Calculated results with some random noise added

approximate HSE06 run on bixbyite Sc2O3, O monovacancy as a nearest neighbour of Zr at a site normally held by Sc finished: E(0/-1) − E_VBM = 5.09 eV
approximate HSE06 run on wurtzite AlN [P63mc], Ca_Al-Mg_Al pair finished: energy released by the reaction Ca_Al(0) + Mg_Al(0) → Ca_Al–Mg_Al(0) = 0.62 eV
approximate r2SCAN run on SiC [F-43m], As(Si) diffusing via V(Si) in charge state 0, 3C, unpaired electrons: 1 finished: diffusion barrier (in all three dimensions) = 4.45 eV
approximate HSE06 run on o-HfO2 [Pca21], Sc on Hf's site next to a vacancy of O finished: fixed-charge binding energy (q = -3) = -0.16 eV
approximate r2SCAN run on zinc-blende BAs, interstitial Hf atoms with charge +2 finished: long-range migration barrier (in all three dimensions) = 2.06 eV
approximate HSE06 run on quartz (SiO2) [P3221], extra H atom between lattice sites adjacent to Zr on the Si sublattice finished: transition level above valence band (+1/-1) = 4.22 eV
approximate HSE06 run on zinc-blende ZnS [F-43m], Al on Zn's site next to Al on Zn's site finished: energy lowering upon pairing, Al_Zn(+1) + Al_Zn(+1) → Al_Zn–Al_Zn(+2) = -0.79 eV
approximate HSE06 run on β-Ga2O3, substitutional Al on the Ga site paired with Ca occupying one Ga site at nearest-neighbour distance finished: energy gain upon Al_Ga(0) + Ca_Ga(0) → Al_Ga–Ca_Ga(0) = -0.21 eV
approximate HSE06 run on MgO [Fm-3m], Li on Mg's site next to Li on Mg's site finished: Fermi-level-dependent binding energy at the valence band's top = 0.13 eV
approximate HSE06 run on InGaZnO4 [P2/m], N occupying one O site as a nearest neighbour of Mg on the Zn sublattice, an ordered alloy (remark: Mg_Zn–N_O(+5) has rearranged away from the named sites; Mg_Zn–N_O(+5) may not be converged; N_O(+5) may not be converged) finished: binding energy associated with Mg_Zn(0) + N_O(+5) → Mg_Zn–N_O(+5) = -0.23 eV
approximate r2SCAN run on GeO2 [P3121], interstitial Sb [+3], α-quartz finished: migration barrier (along [0 0 1]) = 0.29 eV
approximate HSE06 run on Hf0.5Zr0.5O2 in hafnia's polar orthorhombic form, with Hf and Zr in alternate (001) planes, Ga on Hf's site next to N on O's site (remark: Ga_Hf–N_O(+6) may not be converged; Ga_Hf–N_O(+4) has rearranged away from the named sites) finished: thermodynamic +6/+4 level above the valence band = 0.82 eV
approximate HSE06 run on diamond, Si_C-H_i complex (remark: Si_C–H_i(0) is lower with its parts further apart) finished: binding energy, neutral complex from neutral partners = -0.32 eV
approximate HSE06 run on α-CaF2, Y on Ca's site next to interstitial F (remark: the host may rearrange around Y_Ca–F_i(-1)) finished: 0/-1 charge-state transition energy above the VBM = 8.92 eV
approximate HSE06 run on Ge-I, Al on Ge's site next to S on Ge's site finished: binding energy, neutral complex from neutral partners = 1.55 eV
approximate HSE06 run on bulk 2H-MoS2, N on the S sublattice and W substituting for Mo on neighbouring sites finished: complex binding energy for total charge 0 = 0.07 eV
approximate HSE06 run on monoclinic ZrO2 [P21/c], zirconium vacancy beside niobium substituting for zirconium (remark: the host may rearrange around Nb_Zr–v_Zr(0)) finished: energy of the 0/-3 transition below the conduction band bottom = 3.45 eV
approximate HSE06 run on zinc-blende GaP [F-43m], vacant P site immediately neighbouring Mg occupying one Ga site (remark: v_P can rearrange into a lower defect) finished: binding energy (positive if they attract) (Mg_Ga(-1) + v_P(-1) → Mg_Ga–v_P(-2)) = 0.44 eV
approximate HSE06 run on HfSiO4 [I41/amd], complex of Ti on the Hf sublattice and B substituting for Si at nearest-neighbour separation (remark: the host may rearrange around B_Si–Ti_Hf(+1)) finished: binding energy (attraction positive) for B_Si(+1) + Ti_Hf(0) → B_Si–Ti_Hf(+1) = 0.88 eV
approximate HSE06 run on zinc-blende InP, Si_In-H_i complex finished: binding energy at E_F = the conduction band's bottom = 0.63 eV
approximate HSE06 run on zircon, ZrSiO4, vacant O site with N on the O sublattice as its nearest neighbour (remark: N_O–v_O(+4) may not be converged) finished: pair binding energy at total charge +4 = -0.79 eV
approximate r2SCAN run on GaSb, Ga-site Ca with an adjacent Ga vacancy carrying total charge -4, zinc-blende (remark: The guest and the vacancy have formal charges of one sign, so they may repel, and be kept together only by the definition) finished: migration barrier (in all three dimensions) = 2.09 eV
approximate HSE06 run on silicon, 0 state of the W interstitial (remark: At the highest saddle the closed shell isn't the lowest electronic state; If the spin changes on the way, to 2 unpaired electrons, the barrier in r2SCAN could be as low as 2.33 eV; If the spin changes on the way, to 2 unpaired electrons, the barrier in HSE06 could be as low as 2.27 eV; If the spin changes on the way, to 4 unpaired electrons, the barrier in r2SCAN in the smaller cell could be as low as 2.49 eV) finished: long-range migration barrier (in all three dimensions) = 2.51 eV
approximate HSE06 run on α-Al2O3, Mg on Al's site next to interstitial H finished: binding energy of the -2 complex = 0.12 eV